an ML model of a dielectric-dependent hybrid with spin–orbit coupling gives the interface of LaAlO₃ with BaTiO₃, pseudomorphic on LaScO₃(001) (remark: this method failed a lab check) a valence band lineup (first layer measured from the second layer) of -0.16 eV.
an ML model of a dielectric-dependent hybrid with spin–orbit coupling gives K0.5Na0.5TaO3/K0.5Na0.5SbO3 on BiScO3(001) (remark: this method failed a lab check) a valence band lineup (first layer measured from the second layer) of 0.29 eV.
an ML model of a dielectric-dependent hybrid with spin–orbit coupling predicts that the interface of Sr₀.₅Ba₀.₅TiO₃ with PbHfO₃, pseudomorphic on Sr₀.₅Ca₀.₅HfO₃(001) (remark: this method failed a lab check) has a valence band lineup (first layer measured from the second layer) of -0.45 eV.
an ML model of a dielectric-dependent hybrid with spin–orbit coupling predicts that the interface of KNbO₃ with Sr₀.₅Ba₀.₅GeO₃, pseudomorphic on PbSnO₃(001) (remark: this method failed a lab check) has a valence band lineup (first layer measured from the second layer) of -0.11 eV.
an ML model of a dielectric-dependent hybrid with spin–orbit coupling predicts that the interface of LaScO₃ with LaGa₀.₅Al₀.₅O₃, pseudomorphic on SrHf₀.₂₅Ti₀.₇₅O₃(001) (remark: this method failed a lab check) has a valence band lineup (first layer measured from the second layer) of -0.03 eV.
an ML model of a dielectric-dependent hybrid with spin–orbit coupling predicts that the interface of KNbO₃ with Ca₀.₅Sr₀.₅HfO₃, pseudomorphic on LaAl₀.₂₅Sc₀.₇₅O₃(001) (remark: this method failed a lab check) has a valence band lineup (first layer measured from the second layer) of 0.51 eV.
an ML model of a dielectric-dependent hybrid with spin–orbit coupling gives SrSn0.75Ti0.25O3/KNbO3 on PrScO3(001) (remark: this method failed a lab check) a valence band lineup (first layer measured from the second layer) of -0.48 eV.
an ML model of a dielectric-dependent hybrid with spin–orbit coupling gives the interface of NaTaO₃ with Pb₀.₅Ba₀.₅TiO₃, pseudomorphic on CaZrO₃(001) (remark: this method failed a lab check) a valence band lineup (first layer measured from the second layer) of -0.97 eV.
an ML model of a dielectric-dependent hybrid with spin–orbit coupling predicts that the interface of CaTi₀.₂₅Zr₀.₇₅O₃ with LaSc₀.₇₅Ga₀.₂₅O₃, pseudomorphic on AgTaO₃(001) (remark: this method failed a lab check) has a valence band lineup (first layer measured from the second layer) of -0.34 eV.
an ML model of a dielectric-dependent hybrid with spin–orbit coupling gives the interface of β-Ga₀.₇₅Al₁.₂₅O₃ with β-Al₀.₅In₀.₂₅Ga₁.₂₅O₃, pseudomorphic on β-Ga₂O₃(010) (remark: this method failed a lab check) a valence band lineup (first layer measured from the second layer) of -0.16 eV.
an ML model of a dielectric-dependent hybrid with spin–orbit coupling gives the interface of Na₀.₅K₀.₅SbO₃ with BiSc₀.₇₅Al₀.₂₅O₃, pseudomorphic on KTa₀.₅Nb₀.₅O₃(001) (remark: this method failed a lab check) a valence band lineup (first layer measured from the second layer) of -1.33 eV.
an ML model of a dielectric-dependent hybrid with spin–orbit coupling gives the interface of PbSnO₃ with Ba₀.₅Sr₀.₅Zr₀.₇₅Sn₀.₂₅O₃, pseudomorphic on LaInO₃(001) (remark: this method failed a lab check) a valence band lineup (first layer measured from the second layer) of 0.91 eV.
an ML model of a dielectric-dependent hybrid with spin–orbit coupling gives the interface of PbTi₀.₂₅Hf₀.₇₅O₃ with BaTi₀.₇₅Hf₀.₂₅O₃, pseudomorphic on BaSn₀.₅Ti₀.₅O₃(001) (remark: this method failed a lab check) a valence band lineup (first layer measured from the second layer) of 0.81 eV.
an ML model of a dielectric-dependent hybrid with spin–orbit coupling predicts that the interface of KSb₀.₇₅Ta₀.₂₅O₃ with Sr₀.₅Pb₀.₅Zr₀.₅Hf₀.₅O₃, pseudomorphic on La₀.₅Bi₀.₅Al₀.₅Sc₀.₅O₃(001) (remark: this method failed a lab check) has a valence band lineup (first layer measured from the second layer) of -1.81 eV.
an ML model of a dielectric-dependent hybrid with spin–orbit coupling gives the interface of Ba₀.₅Pb₀.₅Zr₀.₅Ge₀.₅O₃ with Ba₀.₅Sr₀.₅Sn₀.₇₅Ge₀.₂₅O₃, pseudomorphic on Sr₀.₅Pb₀.₅HfO₃(001) (remark: this method failed a lab check) a valence band lineup (first layer measured from the second layer) of 0.77 eV.
an ML model of a dielectric-dependent hybrid with spin–orbit coupling gives the interface of PbHf₀.₅Zr₀.₅O₃ with YInO₃, pseudomorphic on GdScO₃(001) (remark: this method failed a lab check) a valence band lineup (first layer measured from the second layer) of 0.62 eV.